According to an ML model of a dielectric-dependent hybrid + SOC, the BaTiO3/NaSbO3 heterojunction, strained to LaAlO3 (001) (remark: this method failed a lab check) has a conduction band offset E_c(NaSbO3) − E_c(BaTiO3) of -0.6 eV.